Predictions of a model fitted to DFT (not first-principles results)

| crystal | symmetry | method | remark | result |
|---|---|---|---|---|
| Au4Zn3 | I4/mmm | ML-r2SCAN | - | resistivity times mean free path 10.1 ×10⁻¹⁶ Ω m² |
| RbDyS2 (0001) grown on La2O2S (0001) | - | ML-r2SCAN+rVV10 with HSE06 band edges | 4f levels left out | conduction offset (film less substrate) 2.10 eV |
| NaAgAu2Ti2O6 | Cmcm, no. 63 | ML-r2SCAN with spin–orbit coupling | - | valence spin splitting coefficient α 0.0000 eV Å |
| beryllium scandium thorium oxide Be3Sc2Th3O12 | R3c, no. 161 | ML-r2SCAN | - | bulk over shear modulus 2.18 |
| AlHgGePS3 | P1, no. 1 | ML-r2SCAN+rVV10 and r2SCAN | - | size of hydrostatic d 1.32 pC/N |
| SrScPd2 intermetallic | P4/mmm, no. 123 | ML-r2SCAN | - | Young's modulus 73 GPa |
| Sm6NiBi2 intermetallic | P-62m, no. 189 | ML-r2SCAN | - | volume 29.3 Å³ per atom |
| Sr6Ho3InGe4O19 | P21/c | ML-r2SCAN shifted to the HSE06 gap | - | onset of direct absorption at 10 per μm 4.70 eV |